Values estimated by a neural network for possibly hypothetical materials

ML-r²SCAN run on crystalline TaWC2 in contact with amorphous HfO2, with 4.5 interfacial O atoms per nm² (remark: a learned potential made the glass; this method failed a lab check) finished: WF_eff = 4.13 eV
ML-r²SCAN run on crystalline Ta3ScC4 in contact with amorphous ZrO2 (remark: a learned potential made the glass; this method failed a lab check) finished: WF_eff = 3.92 eV